Estimates from a network trained on simulations for known or invented materials (not first-principles results).

* MnSbSe2 in P21/m, neutral Mn vacancy, Mn-rich: ML-r2SCAN meta-GGA formation energy 1.55 eV
* Ge16H38Br2N2O2 in P-1, triclinic: ML-r²SCAN+rVV10 formation energy -0.13 eV per atom
* amorphous La93Hf7 oxide: ML-r2SCAN meta-GGA (remark: a learned potential made the glass) static dielectric constant 26.6
* Mg2Pd4ZnSb in R-3m, rhombohedral: ML-r2SCAN meta-GGA predicted band gap 0.00 eV
* Zr2TiRh3 in P4/mmm, (111) surface: ML-r2SCAN meta-GGA surface energy 1.78 J/m²
* IrC in P4/nmm: ML-r2SCAN meta-GGA shear modulus 151 GPa
* HfC(100) [Fm-3m] on top of Cu(110) [Fm-3m], coincidence cell 3: ML-r²SCAN+rVV10 (remark: this method failed a lab check) work of separation 2.48 J/m²
* Sr2ZrF4Ga3 in P-4m2, tetragonal: ML-r2SCAN meta-GGA plasma frequency 3.27 eV
* CoPdAu2 in P4/mmm: ML-r2SCAN meta-GGA predicted band gap 0.00 eV
* spinel calcium chromite: ML-r²SCAN+U (remark: without LO-TO splitting) highest zone-center phonon 658 cm⁻¹
* BN(110) [F-43m]/SrTiO3(100) [Pm-3m], coincidence cell 3: ML-r²SCAN+rVV10 with HSE06 band edges valence offset (film less substrate) 0.73 eV
* Ti3Ga2Te9Au6 in P-4, tetragonal: ML-G0W0 with spin-orbit coupling predicted band gap 0.83 eV
* (100)-oriented Hf11MoN16 surface in P-4, tetragonal: ML-r2SCAN meta-GGA surface energy 1.82 J/m²
* (21-31)-oriented SrMg9Zn3 surface in R-3m, rhombohedral: ML-r2SCAN meta-GGA surface energy 0.82 J/m²
* amorphous Sn57In22Zr21 oxide: ML-r2SCAN meta-GGA (remark: a learned potential made the glass) static dielectric constant 16.3
* PtZn–ZnO(0001) interface: ML-r2SCAN meta-GGA interface energy 1.29 J/m²